Estimated by a model fitted to DFT

We ran estimated HSE06 on the nearest-neighbour pair of Y substituting for Al and a single Sc atom replacing Al in wurtzite AlN (remark: shallow levels aren't counted) and found that its energy of the 0/-1 transition above the valence band top is 5.48 eV.